Properties predicted by machine learning (not calculations)

[an ML model of a calculation of effective masses (r2SCAN on HSE06's structure, without spin-orbit coupling)] HfAs2S7 in P6_3/m: ⟨m_h*⟩ = 1.96 m_e
[ML-r2SCAN with HSE06 band edges] F-terminated diamond(111)–Zr2Rh interface (remark: this method failed a lab check): n-type Schottky barrier = 0.46 eV
[ML-r²SCAN] CaCoO3 (calcium cobalt oxide) in Pm-3m, (100) surface: workfunction = 5.32 eV
[ML-r2SCAN+rVV10 with HSE06 band edges] Zn2SnO4(011) [Imma] [spinel (111)]/SrTe(100) [Fm-3m] heterointerface: E_v(film) - E_v(substrate) = -2.29 eV